Estimates, from a fitted model

For each compound: ML-estimated melting temperature T_m [kelvin]; ML-estimated characteristic Debye temperature [K]; ML-estimated highest zone-centre phonon frequency [wavenumbers]; ML-estimated coefficient of thermal conductivity [W/(m K)]
Cl6NaRb2Sc, 990 230 320 1.11
FeVF8, 530 290 810 1.84
Br2F12Hg3S2, 430 140 750 0.63
BInSe3, 1000 200 870 1.52
IrAu3, 1400 180 160 49.4
Nb2Se5, 1300 220 310 2.15
ClF, 180 170 640 1.77
DyZn2, 1300 280 180 19.8
SnPF7, 410 220 900 1.02
Ag2P2Rb2Se8Te, 780 160 430 0.397
In3Nb, 1400 300 200 5.4
MoO, 1900 490 430 27.9
rhombohedral FLuO (R-3m), 2400 390 540 6.3
Br3INi2, 890 150 270 2.14
HoSi4W, 1900 450 430 14.9
BrCNaO, 550 190 1800 1.72
Co3Sn2O1.77Se0.23, 1200 320 500 2.38
Pr26Co9Ru8, 920 170 210 0.86
La2.97Nd0.03Fe5O12, 1800 460 730 4.01
Mg4O6Pd, 2000 630 650 5.3
Sr2As2WO10, 1500 350 960 2.03
monoclinic F7H5Tl2 (P2_1/c), 330 170 1900 0.78
HfNi2Sb, 1800 270 210 11.0
trigonal O8PdTe2 (P-3m1), 1100 390 790 9.8